Estimated by a model fitted to DFT

Ru(10$\bar{1}$0) [P6$_{3}$/mmc]/MoB(001) [I4$_{1}$/amd] junction by surrogate r²SCAN+rVV10 -> work of separation 5.3 J m-2